compound, symmetry, case, method, remark, result
NaAgNi2V2O8, P21/m, (100) surface, ML-r²SCAN, -, r²SCAN adsorption energy of HCOO -0.84 eV
hexagonal SrP(10-10)/orthorhombic AlInN2(010) [wurtzite (10-10)] stack, -, -, ML-r2SCAN+rVV10, this method failed a lab check, work of separation 1.78 J/m2
orthorhombic PtSi(100)/D03 Fe3Si(111) stack, -, -, ML-r2SCAN+rVV10, this method failed a lab check, work of separation 4.46 J/m2
Ca2Zn3Cd3Te8, "I-42m, #121", -, ML-evGW0, -, estimated electronic band gap 2.61 eV